Crystal  Space group  Case  Method  Change of net moment [μB]
Zr6As6O23  P-1  neutral O vacancy, O-rich  ML-r²SCAN  0.00